Neural-network predictions (not calculations)

| Compound | Symmetry | Case | Method | Remark | Result |
|---|---|---|---|---|---|
| Sb8O8BrCl3F4(010) surface | P1 | from the bulk band edges | ML-HSE06 | - | valence band maximum below the vacuum level 7.31 eV |
| Na6Cd2O2(O2)3 | P3m1 | - | ML-HSE06 | - | estimated band gap 1.65 eV |
| La2Hg4Al3(101) surface | Cmce | - | ML-r2SCAN | - | electron work function 3.73 eV |
| O4NiCuP2 | Pm | - | ML-r2SCAN | - | plasma frequency 2.41 eV |
| CuGaOS | P21/c | - | ML-r2SCAN+U and HSE06 | - | static relative permittivity 8.7 |
| Pd2Ti3Si4 | P41212 | - | ML-r2SCAN | - | formation energy per atom -0.72 eV/atom |
| L12 VIr3(111) surface | - | - | ML-r2SCAN | - | electron work function 5.35 eV |
| WSSe monolayer (S side down) in contact with Hf(0001) | - | - | ML-r2SCAN+rVV10 with HSE06 band edges | this method failed a lab check | n-type Schottky barrier height 0.76 eV |
| GaN with an a-Ti0.9Be0.1O1.9 overlayer | - | - | ML-r2SCAN with hybrid band edges | a learned potential made the glass; this method failed a lab check | E_c(insulator) - E_c(semiconductor) 0.61 eV |
| Bi2W3O10(SeO3)2 | C2/c | neutral Se monovacancy (V_Se), under selenium-rich conditions | ML-r2SCAN+rVV10 | - | formation energy E_f 5.06 eV |
| In0.875Ga0.125As0.4375P0.5625/AlAs0.25Sb0.75, pseudomorphic on In0.75Ga0.25As(001) | - | - | ML-HSE06 with spin–orbit coupling | this method failed a lab check | E_v(first layer) - E_v(second layer) -0.34 eV |
| Al0.8125Ga0.1875As/In0.5Al0.5As0.5625P0.4375 on AlAs0.5625P0.4375(001) | - | - | ML-HSE06 with spin–orbit coupling | this method failed a lab check | E_v(first layer) - E_v(second layer) -0.10 eV |
| LiAlAs2C4N2 | P21/c | - | ML-r2SCAN | - | bulk modulus B 22.5 GPa |
| Sc2MgMn(113) surface | P4/mmm | - | ML-RPBE | - | DFT-RPBE adsorption energy E_ads of H -0.76 eV |
| RaCaMg2Zr2O8 | Imma | (101) surface, from the bulk band edges | ML-r2SCAN | - | valence band maximum below the vacuum level 4.47 eV |
| LaCu2Zn3 | P6/mmm | - | ML-r2SCAN | - | bulk resistivity at room temperature 25.1 μΩ-cm |